Output of a DFT surrogate for known or invented materials.

With ML-DFT (r2SCAN), we obtain for Ba3Bi3Sc (C2/m, #12) (temperature: 300) an average LTC at 300 K excluding isotope scattering, from r2SCAN Boltzmann transport calculations of 0.71 W/mK.
With ML-DFT (r2SCAN), we obtain for Br3Cl2O5Sc5 (P4/mmm, #123) an average LTC at 300 K excluding isotope scattering, from r2SCAN Boltzmann transport calculations of 4.3 W/mK.
With ML-DFT (r2SCAN), we obtain for B3Ca3InO9 (R-3, #148) (for T = 300 K) a phonon thermal conductivity of the isotopically pure crystal of 1.94 W/mK.
Calculations on CaTe4Zn3 (Cm, #8) (for T = 300 K) with ML-r2SCAN+rVV10 yield a phonon thermal conductivity of the isotopically pure crystal of 2.30 W/mK.